# Properties predicted by machine learning (not first-principles results)

According to ML-r2SCAN+rVV10 with HSE06 band edges, 4H SiC (11-20) contacted by orthorhombic TaB (001) (remark: this method failed a lab check) has a Schottky barrier Φ_n of 1.50 eV.
At the ML-r2SCAN+rVV10 with HSE06 band edges level, rhombohedral CdCN2 (01-12) contacted by cubic LiZn (100) (remark: this method failed a lab check) shows a Schottky barrier Φ_n of 1.54 eV.
At the ML-r2SCAN+rVV10 with HSE06 band edges level, cubic PbSe (110) contacted by tetragonal TaNi2 (001) (remark: this method failed a lab check) shows a Schottky barrier Φ_n of -0.26 eV.
At the ML-r2SCAN+rVV10 with HSE06 band edges level, trigonal MgBr2 (0001) contacted by cubic PtIn2 (111) (remark: this method failed a lab check) shows a Schottky barrier Φ_n of 1.34 eV.
According to ML-r2SCAN+rVV10 with HSE06 band edges, cubic ScF3 (100) contacted by orthorhombic CuTe (001) (remark: this method failed a lab check) has a Schottky barrier Φ_n of 1.74 eV.
According to ML-r2SCAN+rVV10 with HSE06 band edges, Pm-3m FeRh(100) on I4/mmm Ba2HfS4(001) (remark: this method failed a lab check) has a Schottky barrier Φ_n of -0.67 eV.
According to ML-r2SCAN+rVV10 with HSE06 band edges, Pm-3m RuAl(100) on R-3c IrF3(01-12) (remark: this method failed a lab check) has a Schottky barrier Φ_n of 2.28 eV.
According to ML-r2SCAN+rVV10 with HSE06 band edges, cubic NaCl (100) contacted by tetragonal NbP (103) (remark: this method failed a lab check) has a Schottky barrier Φ_n of 3.28 eV.
According to ML-r2SCAN+rVV10 with HSE06 band edges, orthorhombic SrTa2O6 (100) contacted by hexagonal Zr (0001) (remark: this method failed a lab check) has a Schottky barrier Φ_n of 0.26 eV.
According to ML-r2SCAN+rVV10 with HSE06 band edges, Fm-3m Cu(111) on P4/nmm SrTiN2(001) (remark: this method failed a lab check) has a Schottky barrier Φ_n of 0.73 eV.
At the ML-r2SCAN+rVV10 with HSE06 band edges level, Fm-3m Ir2P(100) on P63mc GaN(10-10) (remark: this method failed a lab check) shows a Schottky barrier Φ_n of 1.41 eV.
At the ML-r2SCAN+rVV10 with HSE06 band edges level, Fm-3m AcH2(110) on F-43m ZnS(100) (remark: this method failed a lab check) shows a Schottky barrier Φ_n of 0.88 eV.
According to ML-r2SCAN+rVV10 with HSE06 band edges, rhombohedral ZnGeO3 (0001) contacted by cubic Al (100) (remark: this method failed a lab check) has a Schottky barrier Φ_n of 0.40 eV.
According to ML-r2SCAN+rVV10 with HSE06 band edges, Fd-3m TiW(100) [bcc (100)] on Fd-3m La2Sn2O7(100) (remark: this method failed a lab check) has a Schottky barrier Φ_n of 0.17 eV.
At the ML-r2SCAN+rVV10 with HSE06 band edges level, cubic La2Hf2O7 (110) contacted by TaN (11-20) (P-62m) (remark: this method failed a lab check) shows a Schottky barrier Φ_n of 3.23 eV.
At the ML-r2SCAN+rVV10 with HSE06 band edges level, tetragonal CuPN2 (100) contacted by hexagonal Ru (0001) (remark: this method failed a lab check) shows a Schottky barrier Φ_n of 2.17 eV.
At the ML-r2SCAN+rVV10 with HSE06 band edges level, trigonal SrMg2Bi2 (0001) contacted by monoclinic Hf2Te (001) (remark: this method failed a lab check) shows a Schottky barrier Φ_n of 0.60 eV.
At the ML-r2SCAN+rVV10 with HSE06 band edges level, orthorhombic ScAlN2 (110) [wurtzite (10-10)] contacted by cubic Ca (111) (remark: this method failed a lab check) shows a Schottky barrier Φ_n of 1.46 eV.
According to ML-r2SCAN+rVV10 with HSE06 band edges, cubic BN (110) contacted by cubic Ba3SnO (100) (remark: this method failed a lab check) has a Schottky barrier Φ_n of 2.02 eV.
According to ML-r2SCAN+rVV10 with HSE06 band edges, trigonal CaZn2P2 (0001) contacted by cubic Au (100) (remark: this method failed a lab check) has a Schottky barrier Φ_n of 1.01 eV.
According to ML-r2SCAN+rVV10 with HSE06 band edges, Fm-3m LaSb(100) on P3121 B2O3(10-11), fit 2 (remark: this method failed a lab check) has a Schottky barrier Φ_n of 2.57 eV.
At the ML-r2SCAN+rVV10 with HSE06 band edges level, P4/mbm Hf3Ge2(111) on Pmc21 ScAlN2(010) [wurtzite (10-10)] (remark: this method failed a lab check) shows a Schottky barrier Φ_n of 1.59 eV.
According to ML-r2SCAN+rVV10 with HSE06 band edges, orthorhombic YF3 (010) contacted by hexagonal Nb3Te4 (10-10) (remark: this method failed a lab check) has a Schottky barrier Φ_n of 2.93 eV.
At the ML-r2SCAN+rVV10 with HSE06 band edges level, orthorhombic SrSnO3 (010) contacted by orthorhombic V3B4 (112) (remark: this method failed a lab check) shows a Schottky barrier Φ_n of 0.41 eV.
At the ML-r2SCAN+rVV10 with HSE06 band edges level, rhombohedral Al2O3 (01-12) contacted by tetragonal IrO2 (100) (remark: this method failed a lab check) shows a Schottky barrier Φ_n of 4.93 eV.
According to ML-r2SCAN+rVV10 with HSE06 band edges, orthorhombic La3TaO7 (110) contacted by cubic YB6 (111) (remark: this method failed a lab check) has a Schottky barrier Φ_n of 1.66 eV.
According to ML-r2SCAN+rVV10 with HSE06 band edges, I4/mmm MoSi2(001) on Pnma Ca3SiO(100) (remark: this method failed a lab check) has a Schottky barrier Φ_n of 0.90 eV.
According to ML-r2SCAN+rVV10 with HSE06 band edges, cubic La2O3 (110) contacted by hexagonal Er (10-10) (remark: this method failed a lab check; 4f levels left out) has a Schottky barrier Φ_n of 0.67 eV.
At the ML-r2SCAN+rVV10 with HSE06 band edges level, Fm-3m Al(111) on Pna21 BiInO3(110) (remark: this method failed a lab check) shows a Schottky barrier Φ_n of 1.37 eV.
According to ML-r2SCAN+rVV10 with HSE06 band edges, monoclinic Ag2SiS3 (001) contacted by tetragonal CoSn2 (101) (remark: this method failed a lab check) has a Schottky barrier Φ_n of 1.19 eV.
At the ML-r2SCAN+rVV10 with HSE06 band edges level, Pnma PdGe(011) on R-3 ZnPdF6(01-12) (remark: this method failed a lab check) shows a Schottky barrier Φ_n of 0.65 eV.
At the ML-r2SCAN+rVV10 with HSE06 band edges level, cubic Cu3TaSe4 (100) contacted by rhombohedral PtCoO2 (0001) (remark: this method failed a lab check) shows a Schottky barrier Φ_n of 0.96 eV.